Machine-learning estimates, not calculations

Pnnm Pd2B(010) on F-43m InP(100); surrogate r2SCAN+rVV10 (remark: this method failed a lab check: work of separation); ideal work of separation (W$_{sep}$): 1.7 J m⁻²
ZnTiO$_{3}$(0001) (ilmenite structure) covered by Re(0001); surrogate r2SCAN+rVV10 (remark: this method failed a lab check: a work of adhesion's change between two substrates); separation work: 1.3 J m⁻²
ScSi(001)/BaBr$_{2}$(001); surrogate r2SCAN+rVV10 (remark: this method failed a lab check: work of separation); ideal work of separation (W$_{sep}$): 0.6 J m⁻²
Ta$_{2}$C(10$\bar{1}$0)/InTe(111); surrogate r2SCAN+rVV10; ideal work of separation (W$_{sep}$): 2.5 J m⁻²
Cu(100)/MnSb(10$\bar{1}$0); surrogate r2SCAN+rVV10; ideal work of separation (W$_{sep}$): 1.9 J m⁻²
YbSi$_{2}$(11$\bar{2}$1)/tetragonal YSi$_{2}$(001); surrogate r2SCAN+rVV10; ideal work of separation (W$_{sep}$): 1.8 J m⁻²
Na(110)/PbTe(110); surrogate r2SCAN+rVV10 (remark: this method failed a lab check: work of separation); ideal work of separation (W$_{sep}$): 0.7 J m⁻²
trigonal SiO$_{2}$(10$\bar{1}$0)/PdF$_{4}$(010); surrogate r2SCAN+rVV10; ideal work of separation (W$_{sep}$): 2.8 J m⁻²